Surrogate-model predictions for possibly hypothetical materials:

[ML-r2SCAN+rVV10 with HSE06 band edges] CsH(110) [Fm-3m]/HfSiO4(100) [I41/amd] junction, lattice match 2: VBO (CsH − HfSiO4) = 2.9 eV
[ML-HSE06 with spin–orbit coupling] InxAl1−xN (x = 0.25)/InxGa1−xN (x = 0.375) heterojunction grown on Al0.0625Ga0.9375N(0001) (remark: this method failed a lab check): CBO (In0.375Ga0.625N − In0.25Al0.75N) = -1.0 eV
[ML-HSE06 with spin–orbit coupling] In0.0625Al0.125Ga0.8125As/AlAs1−xPx (x = 0.4375) heterojunction grown on GaAs(001) (remark: this method failed a lab check): VBO (In0.0625Al0.125Ga0.8125As − AlAs0.5625P0.4375) = 0.7 eV
[ML-r2SCAN+rVV10] amorphous H0.49N0.21Ti0.17C0.13 (ρ = 2.122 g/cm³) (remark: a learned potential made the glass): formation energy E_f = -0.6 eV per atom
[ML-r2SCAN+rVV10 with HSE06 band edges] quartz-structured SiO2(0001)/Cd(0001) interface: n-type Schottky barrier = 1.9 eV
[ML-r2SCAN+rVV10 with HSE06 band edges] ScPd3(110) [Pm-3m] on Sr3P2O8(01-12) [R-3m], lattice match 2 (remark: this method failed a lab check): n-type Schottky barrier = 3.0 eV
[ML-r2SCAN+rVV10] NdOCl(001) [P4/nmm] deposited on InS(100) [Pnnm] (remark: this method failed a lab check): work of separation (WoS) = 0.3 J/m2
[ML-r2SCAN with HSE06 band edges] TaPd3 on CdS(000-1) (remark: this method failed a lab check): n-type Schottky barrier = 0.5 eV
[ML-DFT-r2SCAN] Ba3CdAc2Cu6O13 [Cm, no. 8]: CBM effective mass = 1.2 m0
[ML-r2SCAN, quasi-harmonic to first order] Mn3Fe2Ge3 [P63/mcm, no. 193]: average linear CTE at 300 K (r2SCAN) = 15 ppm/°C
[ML-DFT-r2SCAN] Nb4Tc2O17 [P321], Nb and Tc on each other's sites, charge: 0: antisite pair formation energy (nearby sites) = 2.0 eV
[ML-r2SCAN+rVV10] CaH4C2N4Cl2 [P3, no. 143]: CBM effective mass = 2.0 m0
[ML-DFT-r2SCAN] a-SiO2/a-HfO2 (Al oxide layer) (remark: a learned potential made the glass; this method failed a lab check; the HfO2 is largely crystalline): threshold-voltage change (ΔVTH) = 0.20 V
[ML-r2SCAN+rVV10 with HSE06 band edges] Ge2As2Te5(0001) [P-3m1]/Bi2Se3(0001) [R-3m] junction: VBO (Ge2As2Te5 − Bi2Se3) = 0.9 eV
[ML-HSE06 with spin–orbit coupling] Ge/In0.0625Al0.25Ga0.6875As0.75P0.25 heterojunction grown on GaAs(001) (remark: this method failed a lab check): CBO (In0.0625Al0.25Ga0.6875As0.75P0.25 − Ge) = 0.2 eV
[ML-DFT-HSE06] C10H16ClNO4 [P21/m], (100) surface, from the bulk band edges: valence band maximum below the vacuum level = 6.3 eV